| formula | space group | case | functional | E$_{f}$ [eV] |
|---|---|---|---|---|
| NbTaN | Pnma | V$_{\mathrm{N}}$[0] center, at the N-rich extreme | ML-DFT (r2SCAN) | 3.3 |